| Crystal | Space group | Case | Functional | Remark | Result |
|---|---|---|---|---|---|
| a-SiO2/a-HfO2 interface with In–Ga oxide interlayer (cation ratio 75:25) | - | - | ML-r²SCAN | a learned potential made the glass; this method failed a lab check; the HfO2 is largely crystalline | threshold shift -0.109 V |
| Cs2Ge(SeO4)2 | P-42m | (110) surface, from the bulk band edges | ML-HSE06 | - | ionization potential 7.49 eV |
| SiGe2Pt3O12 | P2/m, No. 10 | - | ML-r²SCAN | without LO-TO splitting | highest zone-center phonon frequency 831 cm⁻¹ |
| BeAg2SiO4 | I-42m, No. 121 | - | ML-r²SCAN and r²SCAN+rVV10 | - | static dielectric constant 9.2 |
| amorphous Si42B42Ge8Zr8 oxide | - | - | ML-r²SCAN+rVV10 | a learned potential made the glass | density 2.43 g/cm³ |
| Sr2Si2S5 | P2_1/c, No. 14 | - | ML-r²SCAN | - | mean electron effective mass 0.95 electron masses |
| amorphous Sb33Te43S24 | - | - | an ML model of a learned potential | - | density 5.37 g/cm³ |
| ordered BeSe0.5S0.5 | P4/mmm, No. 123 | - | ML-HSE06 | - | predicted band gap 3.01 eV |
| Pb(111) on WSi2(110) (molybdenum disilicide structure) | - | - | ML-r²SCAN+rVV10 | this method failed a lab check | work of separation 1.51 J/m² |
| Ga2Ag3Sr2(111) slab | Cmmm, No. 65 | - | ML-PBEsol | - | work function 3.25 eV |
| CuS6Br2 | F222, No. 22 | - | ML-r²SCAN+rVV10 | - | hole mass 4.8 m_e |
| RePO5 | C2/c, No. 15 | O-on-Re antisite (O_Re) | ML-HSE06 | further charges may be stable | transition level above valence band (+1/0) 0.38 eV |
| CdCu2SiTe4 | I-42m, No. 121 | Al on the Si site (Al_Si) | ML-r²SCAN+rVV10 with HSE06 band edges | further charges may be stable | transition level above valence band (0/-1) 0.02 eV |
| Rb2PbO2 | Pbcn | - | ML-r²SCAN | - | shear modulus 10.5 GPa |
| Rh2PtBi4In2La5 | P2_1/c, No. 14 | - | ML-r²SCAN+rVV10 | - | predicted band gap 0.00 eV |
| Ru4RhSr10O20 | I4/m, No. 87 | - | ML-r²SCAN | - | plasma frequency 1.26 eV |
| Pb6AgZrGd2(151) slab | Cmmm, No. 65 | - | ML-PBEsol | - | work function 3.82 eV |
| Zn2ZrH8BrN5 | Cc, No. 9 | - | ML-r²SCAN+rVV10 | - | bulk modulus 24.5 GPa |
| film of ScP on GaN(000-1) | - | - | ML-r²SCAN with HSE06 band edges | this method failed a lab check | electron barrier 0.28 eV |
| amorphous Hf98Co2 oxynitride with 31% N | - | - | ML-r²SCAN+rVV10 | a learned potential made the glass | formation energy -3.05 eV/atom |
| CdF2(111) covered by Pb(001) | - | - | ML-r²SCAN+rVV10 with HSE06 band edges | - | electron barrier 0.20 eV |
| IrRh2Hf3 | P-3m1, No. 164 | - | ML-r²SCAN | - | predicted band gap 0.00 eV |
| AlNi3(111) slab | Pm-3m, No. 221 | - | an ML model of the study of adsorption in HSE06 (starting from r²SCAN's structures) | - | adsorption energy of H by HSE06 -0.91 eV |
| Zr2GaCa2N5(10-13) slab | P3m1, No. 156 | - | ML-r²SCAN+rVV10 | - | surface energy 1.70 J/m² |